| formula | functional | remark | result |
|---|---|---|---|
| In<sub>0.5</sub>Al<sub>0.125</sub>Ga<sub>0.375</sub>As/In<sub>0.0625</sub>Ga<sub>0.9375</sub>As<sub>0.8125</sub>P<sub>0.1875</sub> heterostructure grown on In<sub>0.25</sub>Al<sub>0.75</sub>As(001) | ML-HSE06 with spin–orbit coupling | this method failed a lab check | CBM of In<sub>0.0625</sub>Ga<sub>0.9375</sub>As<sub>0.8125</sub>P<sub>0.1875</sub> relative to In<sub>0.5</sub>Al<sub>0.125</sub>Ga<sub>0.375</sub>As 0.21 eV |
| Zn<sub>0.875</sub>Cd<sub>0.125</sub>Se<sub>0.1875</sub>Te<sub>0.8125</sub>/InAs heterostructure grown on InP(001) | ML-HSE06 with spin–orbit coupling | this method failed a lab check | CBM of InAs relative to Zn<sub>0.875</sub>Cd<sub>0.125</sub>Se<sub>0.1875</sub>Te<sub>0.8125</sub> -1.27 eV |
| MgS<sub>0.3125</sub>Se<sub>0.6875</sub>/GaSb heterostructure grown on GaSb(110) | ML-HSE06 with spin–orbit coupling | this method failed a lab check | CBM of GaSb relative to MgS<sub>0.3125</sub>Se<sub>0.6875</sub> -0.07 eV |
| In<sub>0.1875</sub>Al<sub>0.8125</sub>As/Ge heterostructure grown on InP(001) | ML-HSE06 with spin–orbit coupling | this method failed a lab check | CBM of Ge relative to In<sub>0.1875</sub>Al<sub>0.8125</sub>As -0.53 eV |
| AlAs<sub>0.625</sub>Sb<sub>0.375</sub>/In<sub>0.125</sub>Ga<sub>0.875</sub>As<sub>0.6875</sub>P<sub>0.3125</sub> heterostructure grown on In<sub>0.25</sub>Al<sub>0.75</sub>As(001) | ML-HSE06 with spin–orbit coupling | this method failed a lab check | CBM of In<sub>0.125</sub>Ga<sub>0.875</sub>As<sub>0.6875</sub>P<sub>0.3125</sub> relative to AlAs<sub>0.625</sub>Sb<sub>0.375</sub> -0.33 eV |
| In<sub>0.25</sub>Ga<sub>0.75</sub>As<sub>0.4375</sub>P<sub>0.5625</sub>/ZnSe heterostructure grown on AlAs(001) | ML-HSE06 with spin–orbit coupling | this method failed a lab check | CBM of ZnSe relative to In<sub>0.25</sub>Ga<sub>0.75</sub>As<sub>0.4375</sub>P<sub>0.5625</sub> 0.06 eV |
| ZnS0.5Te0.5/In0.4375Ga0.5625As on InP(001) | ML-HSE06 with spin–orbit coupling | this method failed a lab check | CBM of In<sub>0.4375</sub>Ga<sub>0.5625</sub>As relative to ZnS<sub>0.5</sub>Te<sub>0.5</sub> -0.96 eV |
| In<sub>0.8125</sub>Al<sub>0.1875</sub>As/InAs heterostructure grown on InP(001) | ML-HSE06 with spin–orbit coupling | this method failed a lab check | CBM of InAs relative to In<sub>0.8125</sub>Al<sub>0.1875</sub>As -0.27 eV |
| In0.5625Ga0.4375As/In0.4375Ga0.5625P on GaAs(001) | ML-HSE06 with spin–orbit coupling | this method failed a lab check | CBM of In<sub>0.4375</sub>Ga<sub>0.5625</sub>P relative to In<sub>0.5625</sub>Ga<sub>0.4375</sub>As 0.61 eV |
| AlAs<sub>0.25</sub>P<sub>0.3125</sub>Sb<sub>0.4375</sub>/In<sub>0.9375</sub>Ga<sub>0.0625</sub>As<sub>0.5</sub>P<sub>0.5</sub> heterostructure grown on InP(001) | ML-HSE06 with spin–orbit coupling | this method failed a lab check | CBM of In<sub>0.9375</sub>Ga<sub>0.0625</sub>As<sub>0.5</sub>P<sub>0.5</sub> relative to AlAs<sub>0.25</sub>P<sub>0.3125</sub>Sb<sub>0.4375</sub> -0.61 eV |
| In<sub>0.625</sub>Al<sub>0.375</sub>P/In<sub>0.4375</sub>Al<sub>0.5625</sub>As heterostructure grown on GaAs(110) | ML-HSE06 with spin–orbit coupling | this method failed a lab check | CBM of In<sub>0.4375</sub>Al<sub>0.5625</sub>As relative to In<sub>0.625</sub>Al<sub>0.375</sub>P -0.10 eV |
| Ge/Al<sub>0.1875</sub>Ga<sub>0.8125</sub>P heterostructure grown on GaAs(110) | ML-HSE06 with spin–orbit coupling | this method failed a lab check | CBM of Al<sub>0.1875</sub>Ga<sub>0.8125</sub>P relative to Ge 0.11 eV |
| Ge/Hg<sub>0.125</sub>Zn<sub>0.875</sub>Se heterostructure grown on Si<sub>0.28125</sub>Ge<sub>0.71875</sub>(110) | ML-HSE06 with spin–orbit coupling | this method failed a lab check | CBM of Hg<sub>0.125</sub>Zn<sub>0.875</sub>Se relative to Ge -0.14 eV |
| In<sub>0.25</sub>Ga<sub>0.75</sub>As<sub>0.125</sub>Sb<sub>0.875</sub>/Al<sub>0.75</sub>Ga<sub>0.25</sub>As<sub>0.25</sub>Sb<sub>0.75</sub> heterostructure grown on GaAs(001) | ML-HSE06 with spin–orbit coupling | this method failed a lab check | CBM of Al<sub>0.75</sub>Ga<sub>0.25</sub>As<sub>0.25</sub>Sb<sub>0.75</sub> relative to In<sub>0.25</sub>Ga<sub>0.75</sub>As<sub>0.125</sub>Sb<sub>0.875</sub> 0.06 eV |
| In<sub>0.125</sub>Al<sub>0.875</sub>N/Al<sub>0.875</sub>Ga<sub>0.125</sub>N heterostructure grown on AlN(0001) | ML-HSE06 with spin–orbit coupling | this method failed a lab check | CBM of Al<sub>0.875</sub>Ga<sub>0.125</sub>N relative to In<sub>0.125</sub>Al<sub>0.875</sub>N 0.66 eV |
| GaSb/In0.75Al0.25As0.375P0.625 on InAs0.6875P0.3125(001) | ML-HSE06 with spin–orbit coupling | this method failed a lab check | CBM of In<sub>0.75</sub>Al<sub>0.25</sub>As<sub>0.375</sub>P<sub>0.625</sub> relative to GaSb -0.39 eV |